Neural-network predictions for materials that may not exist (not calculations):

orthorhombic CaRhAs2 (150) [Cmcm] by ML-r2SCAN+rVV10 -> WF 4.09 eV
Sc3Ru4Si [P4/mmm], (001) surface by ML-DFT (r2SCAN) -> WF 3.80 eV